{"formula": "Y2MoAu3", "sg": "R-3m", "xc": "ML-r2SCAN", "shear modulus μ [GPa]": 43.9}